Surrogate-model predictions

When the Ru_Si-Sb_Si pair in Si-I is calculated with surrogate HSE06, the binding energy associated with Ru_Si(-1) + Sb_Si(+1) → Ru_Si–Sb_Si(0) is 0.66 eV.

We ran surrogate HSE06 on a single Al atom replacing Ga and a single Zr atom replacing Ga on neighbouring sites in CuAu-I ordered InGaAs2 [P-4m2] (an ordered alloy) and found that its binding energy (positive if they attract) (Al_Ga(0) + Zr_Ga(+1) → Al_Ga–Zr_Ga(+1)) is -0.02 eV.